Machine-learning estimates, not calculations

[surrogate HSE06] Hf0.5Zr0.5O2 in hafnia's polar orthorhombic form, with Hf and Zr in alternate (001) planes, Y at a Zr site paired with an O interstitial (remark: shallow levels aren't counted): transition level above valence band (-1/-3) = 2.4 eV
[surrogate r2SCAN] ZnS [F-43m], migration of interstitial Ru, zinc-blende, charge 0: migration energy = 1 eV
[surrogate HSE06] alpha-GaN, Fe on Ga's site next to Mn on Ga's site: charge-conserving binding energy for Fe_Ga(0) + Mn_Ga(+1) → Fe_Ga–Mn_Ga(+1) = 0.28 eV
[surrogate HSE06] polar orthorhombic HfO2 [Pca21], Lu_Hf-Mg_Hf complex: binding energy (attraction positive) for Lu_Hf(0) + Mg_Hf(+1) → Lu_Hf–Mg_Hf(+1) = 0.91 eV
[ML-predicted HSE06] monoclinic ZrO2, complex of Fe at a Zr site and substitutional La on the Zr sublattice: binding energy (positive if they attract) (Fe_Zr(0) + La_Zr(-1) → Fe_Zr–La_Zr(-1)) = 0.58 eV
[surrogate HSE06] rutile SnO2 [P42/mnm], N substituting for O next to substitutional Mg on the Sn site (remark: shallow levels aren't counted): (0/-2) level measured from the valence band maximum = 1.97 eV
[ML-estimated HSE06] orthorhombic Si2N2O, substitutional Li on the Si sublattice beside a F_O substitution (remark: shallow levels aren't counted): thermodynamic -1/-2 level above the valence band = 2.23 eV
[ML-estimated r2SCAN] SiC [F-43m], C-site Bi with an adjacent C vacancy in the -1 charge state, 3C: migration barrier = 5.36 eV
[ML-predicted HSE06] zircon-type ZrSiO4, B on Zr's site next to a vacancy of Si (remark: shallow levels aren't counted): energy of the -2/-4 transition below the conduction band bottom = 3.15 eV
[ML-HSE06] rutile TiO2, As substituting O and migrating via a O vacancy, q = -1: kinetic barrier to long-range diffusion = 2.64 eV
[ML-estimated HSE06] hexagonal La2O3 [P-3m1], 1NN complex of a single Sr atom replacing La with substitutional Re on the La site (remark: shallow levels aren't counted): +3/+2 thermodynamic level (from VBM) = 1.77 eV
[surrogate HSE06] α-quartz SiO2, As replacing a Si atom paired with a Na_Si substitution: binding energy of the complex formed via As_Si(+1) + Na_Si(0) → As_Si–Na_Si(+1) = 1.31 eV
[estimated HSE06] bixbyite In2O3 [Ia-3], nearest-neighbor pair of Fe replacing an In atom and Al substituting for In (remark: shallow levels aren't counted): transition level above valence band (+2/+1) = 0.27 eV
[ML-estimated HSE06] rhombohedral LaAlO3 [R-3c], nearest-neighbor pair of Si at an O site and an In atom occupying an Al site: pair binding energy (In_Al(0) + Si_O(+2) → In_Al–Si_O(+2)) = 0.44 eV
[ML-HSE06] wurtzite AlN, Ti-on-Al substitution and the As-on-N substitution on neighbouring sites: equilibrium binding energy at mid-gap = 0.47 eV
[estimated r2SCAN] Al2O3 [C2/m], substitutional Se on the O sublattice diffusing with a O vacancy with charge +2, θ-phase: kinetic barrier to long-range diffusion = 2.63 eV
[ML-estimated r2SCAN] crystalline InGaZnO4, with Ga and Zn ordered in rows, Ti on interstitial sites [+2]: activation energy for migration = 1.08 eV
[estimated r2SCAN] LiTaO3, 0 state of the interstitial Co atom, rhombohedral: migration barrier = 0.78 eV
[ML-estimated r2SCAN] MgO [Fm-3m], mobile interstitial S in charge state -2, rock-salt: kinetic barrier to long-range diffusion = 1.88 eV
[estimated HSE06] hafnon, HfSiO4, 1NN complex of a single S atom replacing O with Sb on the Si sublattice: E_B (neutral) = 0.91 eV
[ML-estimated HSE06] zinc-blende GaAs, W substituting Ga and migrating via a Ga vacancy [0]: migration enthalpy = 2.37 eV
[ML-estimated HSE06] tetragonal SrTiO3, Na in place of one Sr atom next to Sb replacing a Sr atom (remark: shallow levels aren't counted): 0/-2 transition level relative to the CBM (downward) = 0.11 eV
[ML-HSE06] cubic Y2O3 [Ia-3], 1NN complex of a single Cl interstitial with the O interstitial: energy released by the reaction Cl_i(-1) + O_i(-2) → Cl_i–O_i(-3) = -0.16 eV
[estimated HSE06] ceria (CeO2) [Fm-3m], Be on Ce's site next to Li on Ce's site: binding energy of the -5 complex = -0.24 eV
[surrogate HSE06] beta-Si3N4 [P63/m], Ga_Si-Zr_Si pair (remark: shallow levels aren't counted): thermodynamic charge transition level (0/-1) from the valence band = 0.64 eV
[surrogate HSE06] tungstenite (WS2) [P63/mmc], nearest-neighbour configuration of the N_i defect and F occupying one S site: energy lowering upon pairing, F_S(0) + N_i(-1) → F_S–N_i(-1) = 1.08 eV
[estimated HSE06] silicon, nearest-neighbor pair of a vacancy on the silicon site and a palladium atom occupying a silicon site (remark: shallow levels aren't counted): thermodynamic -1/-2 level above the valence band = 0.82 eV
[ML-estimated HSE06] β-Ga2O3, Ti on Ga's site next to interstitial Ga: fixed-charge binding energy for Ti_Ga(0) + Ga_i(+1) → Ti_Ga–Ga_i(+1) = 0.29 eV
[ML-predicted r2SCAN] ZnO [P63mc], -1 state of B atom at an interstitial site, wurtzite: migration barrier = 1.3 eV
[ML-estimated HSE06] In0.5Ga0.5As, with In and Ga in alternate (001) planes (the real alloy is mostly random), magnesium in place of one indium atom paired with a potassium interstitial: binding energy at E_F = mid-gap = 0.36 eV
[surrogate HSE06] fluorite CaF2, nearest-neighbor pair of Sn replacing a Ca atom and Ge on the Ca site (remark: shallow levels aren't counted): -2/-4 thermodynamic level (from VBM) = 8.77 eV
[surrogate HSE06] diamond-cubic Ge [Fd-3m], complex of Pt replacing a Ge atom and Sn substituting for Ge: binding energy (positive if they attract) (between neutral defects) = 0.18 eV